Crystal; Space group; System; Theory; IP [eV]
Cs₃In₂As₃(110) surface; #67; from the bulk band edges; ML-r2SCAN; 2.63
ScOBr(100) surface; #12; from the bulk band edges; ML-HSE06; 7.94